Machine-learning estimates, not calculations

4H-silicon carbide (P63mc, hexagonal), defect pair of a carbon vacancy and fluorine in an interstitial position (V_C–F_i) | ML-estimated HSE06 | association energy for neutral defects (positive = bound) 4.31 eV